Approximate values from a learned model for known or invented materials (not calculations):

Within ML-r2SCAN+rVV10, K4Tl2Pt3S4O2 (Immm) is found to have a mean lattice thermal conductivity with one isotope of each element at 300 K by the Boltzmann equation in r2SCAN of 0.9 W/(m K).
Al2Nb4O13 (C2/m) was studied in ML-r2SCAN (remark: without LO-TO splitting), where its highest zone-center phonon equals 975 cm-1.
IrSn2/InAlAs2(001) was studied in ML-r2SCAN, where its interface energy equals 0.9 J/m².
Within ML-r2SCAN, MgTa2Ir6 (P6/mmm) is found to have a predicted band gap of 0.0 eV.